Machine-learning estimates, not calculations

{"compound": "α-quartz SiO2", "space_group": "P3221", "system": "nearest-neighbour pair of the Na_Si substitutional defect and Ge substituting for Si", "method": "ML-estimated HSE06", "remark": "shallow levels aren't counted", "transition level above valence band (-1/-2) [eV]": 3.43}
{"compound": "diamond cubic Si", "system": "Cu atom at an interstitial site paired with an extra, interstitial Ni atom", "method": "surrogate HSE06", "remark": "shallow levels aren't counted", "thermodynamic +1/0 level above the valence band [eV]": 0.97}
{"compound": "α-Al2O3", "system": "single Ca atom replacing Al immediately neighbouring a single O interstitial", "method": "ML-predicted HSE06", "remark": "shallow levels aren't counted", "ε(-1/-3) above the valence band maximum [eV]": 4.65}
{"compound": "HfO2", "space_group": "Pca21", "system": "La on Hf's site next to interstitial Na", "method": "estimated HSE06", "remark": "shallow levels aren't counted", "thermodynamic 0/-2 level above the valence band [eV]": 5.64}